Estimated by a model fitted to DFT

Within estimated HSE06, a complex of a La_Hf substitution and a K interstitial in monoclinic HfO2 (remark: shallow levels aren't counted) is found to have a 0/-2 thermodynamic level (from VBM) of 5.66 eV.
A nearest-neighbor pair of a Li_i interstitial and gallium replacing an aluminum atom in alpha-Al2O3 was studied in ML-HSE06, where its charge-neutral pair binding energy equals 1.21 eV.
Mg substituting for Si directly beside Pt at a site normally held by Si in β-SiC was studied in estimated HSE06, where its binding energy (positive if they attract) (Mg_Si(0) + Pt_Si(0) → Mg_Si–Pt_Si(0)) equals 0.88 eV.